ordered Cs3.5K3.5Cl3O2 (P21/c, #14) by ML-r2SCAN+rVV10 → hole eff. mass 8.8 mₑ
CoMgF6 (R-3, #148) by ML-r2SCAN+U → hole eff. mass 10.3 mₑ
V3Al2MgTeO9 (Cm, #8) by ML-r2SCAN+U → hole eff. mass 6.4 mₑ
BiIn2O6As (C2/c, #15) by ML-DFT (r2SCAN) → hole eff. mass 3.6 mₑ
Cu3VSc2Mg2Se9 (P1, #1) by ML-r2SCAN+rVV10 → hole eff. mass 1.52 mₑ
Sn2Tl2Mg3CsCl13 (P-1, #2) by ML-r2SCAN+rVV10 → hole eff. mass 2.41 mₑ
Au3GaCa18N16 (P-1, #2) by ML-DFT (r2SCAN) → hole eff. mass 5.3 mₑ
VNaLi2Br6 (Fm-3m, #225) by ML-r2SCAN+U+rVV10 → hole eff. mass 3.6 mₑ
KMg9ScS5O14 (P-1) by ML-r2SCAN+rVV10 → hole eff. mass 2.88 mₑ
Ti2Cu3Sb4Ir3O24 (Pnma, #62) by ML-r2SCAN+U → hole eff. mass 4.4 mₑ
C10H5BrO3 (P-1, #2) by ML-r2SCAN+rVV10 → hole eff. mass 5.4 mₑ
CsZnAlF6 (Imma) by ML-DFT (r2SCAN) → hole eff. mass 3.20 mₑ
ZnTi3Zr3Mg5As6O33 (P-1, #2) by ML-r2SCAN+rVV10, averaged at 300 K → direction-averaged hole mass 7.6 mₑ
Al4CdSb4S (I-4, #82) by ML-r2SCAN+rVV10 → hole eff. mass 0.54 mₑ
In2Ni6O9 (R-3, #148) by ML-r2SCAN+U → hole eff. mass 3.4 mₑ
ordered Ca2Mg0.5Hg0.5As2 (Cc, #9) by ML-DFT (r2SCAN) → hole eff. mass 0.51 mₑ
ordered In0.5Ga0.5Br2 (Pnma, #62) by ML-r2SCAN+rVV10 → hole eff. mass 2.22 mₑ
C6H4CdN2O4Se3 (P212121) by ML-r2SCAN+rVV10 → hole eff. mass 4.9 mₑ
Ca2S3 (Pnma, #62) by ML-r2SCAN+rVV10 → hole eff. mass 1.03 mₑ
CaZnP2O7 (P-1, #2) by ML-r2SCAN+U → hole eff. mass 6.9 mₑ
Sr3AuHBrF3 (Imm2) by ML-r2SCAN, without spin-orbit coupling, averaged at 300 K, over all directions → direction-averaged hole mass 0.89 mₑ
C24H34N2O10 (P-1, #2) by ML-r2SCAN+rVV10 → hole eff. mass 10.8 mₑ
Li3AlSe3 (P21/c) by ML-r2SCAN+rVV10 → hole eff. mass 1.76 mₑ
LiZrO5As (C2/c, #15) by ML-DFT (r2SCAN) → hole eff. mass 2.71 mₑ